GaAsSb (Sb fraction 0.625)/In0.0625Al0.9375As0.875Sb0.125 interface (substrate: InP(001)); ML-HSE06 + spin-orbit coupling (remark: this method failed a lab check); valence band offset ΔEv (positive if lower in In0.0625Al0.9375As0.875Sb0.125): 0.79 eV
NaGdTiS4 (P2_1); ML-r²SCAN; effective hole mass: 0.87 m0
glassy In38Sb43Te10S9; ML-r²SCAN+rVV10 (remark: a learned potential made the glass); density: 6.09 g/cm³
AgNbO3/Ba0.5Sr0.5Hf0.75Ti0.25O3 on SrTiO3(001); an ML model of a dielectric-dependent hybrid + spin-orbit coupling (remark: this method failed a lab check); conduction band offset ΔEc (positive if lower in AgNbO3): 1.41 eV
ZrO2(100) (polar orthorhombic hafnia type) with a Na(110) overlayer; ML-r²SCAN+rVV10 with HSE06 band edges; n-SBH: 0.74 eV
Pd(100) deposited on TiW(100) [bcc (100)]; ML-r²SCAN+rVV10 (remark: this method failed a lab check); ideal work of separation (W_sep): 5.33 J/m2
Rb2ReOCl5 (I4mm); ML-r²SCAN+rVV10; incompressibility: 18.4 GPa
BaHf0.75Ti0.25O3/SrHf0.75Sn0.25O3 interface (substrate: SrTiO3(001)); an ML model of a dielectric-dependent hybrid + spin-orbit coupling (remark: this method failed a lab check); valence band offset ΔEv (positive if lower in SrHf0.75Sn0.25O3): 0.38 eV
C4H5AgO4S2 (P-1); ML-r²SCAN+rVV10; effective hole mass: 4.0 m0
Er2Ru2Al (C2/c), (11-1) facet; ML-RPBE; E_ads(N) from RPBE: -1.03 eV
glassy 35.1Al2O3·29.9HfO2·14.2Y2O3·20.9SrO; ML-r²SCAN (remark: a learned potential made the glass); zero-frequency dielectric constant: 13.0
Rb4RhF3Cl4 (P6_3); ML-r²SCAN+rVV10; modulus of elasticity in shear: 10.6 GPa
La2BeSi2 (P4/nmm); ML-r²SCAN; incompressibility: 70 GPa
Y3CuTe5 (P321); ML-r²SCAN (remark: without LO-TO splitting); maximum zone-center phonon frequency (no LO-TO splitting): 189 cm^-1
C18H16MnIr5O4 (P-1); ML-r²SCAN+rVV10 (remark: without LO-TO splitting); maximum zone-center phonon frequency (no LO-TO splitting): 3320 cm^-1
PaCu2Ge2 (I4/mmm), (112) facet; ML-r²SCAN+rVV10; electron work function: 4.38 eV